According to ML-r2SCAN+rVV10 with HSE06 band edges, ML SnO contacted by Al(100) (remark: this method failed a lab check) has an n-type Schottky barrier height of 1.65 eV. At the ML-r2SCAN+rVV10 with HSE06 band edges level, ML GeS contacted by Au(110) (remark: this method failed a lab check) shows an n-type Schottky barrier height of 1.02 eV. At the ML-r2SCAN+rVV10 with HSE06 band edges level, ML PtTe2 contacted by Ni(100) (remark: this method failed a lab check) shows an n-type Schottky barrier height of 0.99 eV. At the ML-r2SCAN+rVV10 with HSE06 band edges level, ML ZrSe3 contacted by Pt3Sn(111) (remark: this method failed a lab check) shows an n-type Schottky barrier height of 0.29 eV. At the ML-r2SCAN+rVV10 with HSE06 band edges level, ML ZrNCl contacted by Pt(100) (remark: this method failed a lab check) shows an n-type Schottky barrier height of 0.51 eV. At the ML-r2SCAN+rVV10 with HSE06 band edges level, ML WSSe (S side down) contacted by Nb2CS2 (remark: this method failed a lab check) shows an n-type Schottky barrier height of 1.51 eV. At the ML-r2SCAN+rVV10 with HSE06 band edges level, ML MoS2 contacted by Tl(10-10) (remark: this method failed a lab check) shows an n-type Schottky barrier height of 0.24 eV. At the ML-r2SCAN+rVV10 with HSE06 band edges level, ML WSSe (S side down) contacted by Co(0001) (remark: this method failed a lab check) shows an n-type Schottky barrier height of 0.58 eV. At the ML-r2SCAN+rVV10 with HSE06 band edges level, monolayer SnO on Sn(101) (remark: this method failed a lab check) shows an n-type Schottky barrier height of 1.80 eV. According to ML-r2SCAN+rVV10 with HSE06 band edges, ML SnO contacted by CoSi2(111) (remark: this method failed a lab check) has an n-type Schottky barrier height of 1.58 eV. According to ML-r2SCAN+rVV10 with HSE06 band edges, monolayer GaTe on Ag(100) (remark: this method failed a lab check) has an n-type Schottky barrier height of 0.45 eV. According to ML-r2SCAN+rVV10 with HSE06 band edges, ML GaSe contacted by NbC(100) (remark: this method failed a lab check) has an n-type Schottky barrier height of 0.38 eV. According to ML-r2SCAN+rVV10 with HSE06 band edges, monolayer phosphorene on Ir(110) (remark: this method failed a lab check) has an n-type Schottky barrier height of 0.52 eV. According to ML-r2SCAN+rVV10 with HSE06 band edges, ML SnS contacted by Ni(111) (remark: this method failed a lab check) has an n-type Schottky barrier height of 0.77 eV. At the ML-r2SCAN+rVV10 with HSE06 band edges level, ML GaSe contacted by MoSi2(110) (remark: this method failed a lab check) shows an n-type Schottky barrier height of 0.62 eV. At the ML-r2SCAN+rVV10 with HSE06 band edges level, ML GaTe contacted by CuZn(110) (remark: this method failed a lab check) shows an n-type Schottky barrier height of 0.58 eV. At the ML-r2SCAN+rVV10 with HSE06 band edges level, ML PtS2 contacted by ZrN(100) (remark: this method failed a lab check) shows an n-type Schottky barrier height of 0.90 eV. At the ML-r2SCAN+rVV10 with HSE06 band edges level, ML HfS2 contacted by Hf(0001) (remark: this method failed a lab check) shows an n-type Schottky barrier height of 0.43 eV. At the ML-r2SCAN+rVV10 with HSE06 band edges level, monolayer ZrS2 on Mo(111) (remark: this method failed a lab check) shows an n-type Schottky barrier height of 0.53 eV. At the ML-r2SCAN+rVV10 with HSE06 band edges level, monolayer MoSSe (Se side down) on Mo(110) (remark: this method failed a lab check) shows an n-type Schottky barrier height of 0.88 eV. According to ML-r2SCAN+rVV10 with HSE06 band edges, ML WSe2 contacted by WSi2(110) (remark: this method failed a lab check) has an n-type Schottky barrier height of 0.63 eV. At the ML-r2SCAN+rVV10 with HSE06 band edges level, ML MoSi2N4 contacted by TiC(100) (remark: this method failed a lab check) shows an n-type Schottky barrier height of 0.77 eV. At the ML-r2SCAN+rVV10 with HSE06 band edges level, ML BiOI contacted by Pt3Sn(111) (remark: this method failed a lab check) shows an n-type Schottky barrier height of 0.02 eV. According to ML-r2SCAN+rVV10 with HSE06 band edges, monolayer GaSe on Os(10-10) (remark: this method failed a lab check) has an n-type Schottky barrier height of 0.99 eV.